Values estimated by a neural network for possibly hypothetical materials (not first-principles results)

Calculations on tetragonal ErTl2O4I (space group P4/mmm, #123) with ML-r²SCAN yield a phonon contribution to the Helmholtz free energy (T = 100 K) of 39.5 meV per atom.

Calculations on V2OCl4 (space group Pmmn) with ML-r²SCAN+U yield a phonon contribution to the Helmholtz free energy (T = 100 K) of 42.0 meV per atom.

With ML-r²SCAN+rVV10, we obtain for triclinic RbBaCaEuTe4 (space group P-1, #2) a phonon contribution to the Helmholtz free energy (T = 100 K) of 6.3 meV per atom.

Calculations on monoclinic Rb2SrCe19U3O49 (space group C2, #5) with ML-r²SCAN yield a phonon contribution to the Helmholtz free energy (T = 100 K) of 52.5 meV per atom.

Calculations on Na5USe5 (space group C2/m) with ML-r²SCAN+rVV10 yield a phonon contribution to the Helmholtz free energy (T = 100 K) of 19.3 meV per atom.

With ML-r²SCAN+rVV10, we obtain for hexagonal Sr2Zn2Bi2O (space group P63/mmc, #194) a phonon contribution to the Helmholtz free energy (T = 100 K) of 19.2 meV per atom.

Calculations on Ag2PbO2 (space group C2/c) with ML-r²SCAN yield a phonon contribution to the Helmholtz free energy (T = 100 K) of 32.1 meV per atom.

With ML-r²SCAN, we obtain for hexagonal Mo2Pt2C (space group P63/mmc, #194) a phonon contribution to the Helmholtz free energy (T = 100 K) of 39.4 meV per atom.